Surrogate-model predictions

beta-Ga2O3, interstitial Cl atom next to a Ca-for-Ga substitution (Cl(i)–Ca(Ga))
functional: ML-HSE
remark: shallow levels aren't counted
acceptor level (0/−) above Ev: 3.15 eV

bixbyite In2O3, interstitial Cu atom next to a N-for-O substitution (Cu(i)–N(O))
functional: ML-estimated HSE
binding energy of the complex (N(O)^- + Cu(i)^+ -> (N(O)-Cu(i))^0, energy released on pairing): 0.99 eV